# Machine-learning estimates for real and hypothetical materials (not simulated directly)

According to ML-r2SCAN+rVV10, MoO2(10-1) [P21/c]/Cs2TeCl6(111) [Fm-3m] (remark: this method failed a lab check) has a work of separation of 0.28 J/m². At the ML-r2SCAN+D3 level, amorphous Ge38Sb10As3Se29Te20 (remark: a learned potential made the glass) shows a formation energy of -0.03 eV/atom. At the ML-HSE06 level, Ba2O5U (C2/c) shows a predicted band gap of 4.11 eV. According to ML-HSE06, YVO4 (yttrium orthovanadate) (C2/c) has a static dielectric constant of 14.6.